formula	symmetry	system	functional	remark	result
Y<sub>2</sub>Zn<sub>4</sub>Ga<sub>3</sub>As<sub>5</sub>Se<sub>4</sub>	I-4	-	ML-r²SCAN+rVV10	-	predicted E<sub>g</sub> 1.02 eV
CuZn(110) on ZrO2(001) (baddeleyite structure)	-	-	ML-r²SCAN+rVV10 with HSE06 band edges	-	Schottky barrier height for electrons 1.20 eV
ScTiNbO<sub>6</sub>	P1	-	ML-r²SCAN	-	isotropic average of the lattice thermal conductivity tensor at room temperature without isotopic disorder (phonon Boltzmann equation, r2SCAN meta-GGA) 5.0 W/m-K
Sb	R-3m	dilute solid solution of calcium	ML-r²SCAN+rVV10	-	solution enthalpy referenced to the pure solute element -1.09 eV
Ca<sub>4</sub>As<sub>2</sub>O(103) (I4/mmm)/CdSe(0001)A (P6<sub>3</sub>mc) heterojunction	-	-	ML-r²SCAN+rVV10 with HSE06 band edges	-	valence band offset (Ca<sub>4</sub>As<sub>2</sub>O relative to CdSe) 1.12 eV
Ba<sub>2</sub>SrCaTh<sub>3</sub>Au<sub>14</sub>	Amm2	-	ML-r²SCAN	-	bulk elastic modulus 74 GPa
ScAl<sub>15</sub>C<sub>12</sub>	R3m	-	ML-r²SCAN	-	formation energy from the elements -0.23 eV atom⁻¹
glassy Al-Y-Si-O (cation ratio Al:Y:Si = 73:20:7)	-	-	an ML model of a learned potential	-	volumetric mass density 3.41 g/cm^3
NiGeSe3	C2/m	neutral Ni vacancy, Ni-rich	ML-r²SCAN	-	defect formation energy 1.79 eV
interface between crystalline Ti<sub>3</sub>VN<sub>4</sub> and HfO<sub>2</sub>, with 4.5 O/nm² at the interface	-	-	ML-r²SCAN	a learned potential made the glass	work of adhesion W<sub>ad</sub> for rigid separation 4.19 J/m^2
film of Nb<sub>3</sub>Se<sub>4</sub>(10-10) (P6<sub>3</sub>/m) on TbHg(110) (Pm-3m)	-	-	ML-r²SCAN+rVV10	this method failed a lab check	interfacial work of separation 1.72 J/m^2
glassy SiC<sub>0.151</sub>N<sub>0.736</sub> (mass density 3.114 g cm⁻³)	-	-	ML-r²SCAN	a learned potential made the glass	static dielectric constant 12.1
CaTl<sub>2</sub>O<sub>4</sub>	Pnma	(001) surface plane	an ML model of the study of adsorption in HSE06 (starting from r²SCAN's structures)	-	HSE06-calculated fluorine adsorption energy ΔE_F 1.29 eV
glassy germanium-tellurium-selenium-sulfur (52 at.% Ge, 17 at.% Te, 4 at.% Se and 27 at.% S)	-	-	ML-r²SCAN+rVV10	a learned potential made the glass	volumetric mass density 4.53 g/cm^3
amorphous La54Si46 oxide	-	-	ML-r²SCAN	a learned potential made the glass	per-atom formation energy -3.40 eV atom⁻¹
Mg<sub>6</sub>In<sub>3</sub>Co<sub>2</sub>NiGe<sub>9</sub>	Pmmm	-	ML-r²SCAN	-	intrinsic resistivity at 300 K 32.7 micro-ohm cm
TbYCoRhO6	P21/c	-	ML-HSE06 with spin-orbit coupling where it matters	-	electron effective mass m* 2.44 m₀
GdCr<sub>2</sub>GaGeO<sub>8</sub>	P2<sub>1</sub>	-	ML-r²SCAN+U	without LO-TO splitting	ω<sub>max</sub>(Γ) 771 1/cm
Mn2TeO6	Pbcm	-	ML-r²SCAN+U and HSE06	-	static relative permittivity 15.3
MnTeO<sub>4</sub>	Pnna	-	ML-LDA	-	shear modulus μ 51 GPa
amorphous Al43Si34Hf23 oxide	-	-	ML-r²SCAN+rVV10	a learned potential made the glass	E-modulus 111 GPa
C3H2AgN3O3	P2_1/c, no. 14	N–C antisite pair, charge: 0	ML-r²SCAN	-	formation energy of a pair of neighbouring anti-site defects 1.31 eV
Be<sub>2</sub>GeON<sub>2</sub>	P3m1	calculated at 300 K	ML-r²SCAN+U	-	κ<sub>lat</sub> without phonon-isotope scattering 94 W/m-K
Sc2RuF2	I4/mmm, no. 139	-	ML-r²SCAN	-	formation energy from the elements -2.45 eV atom⁻¹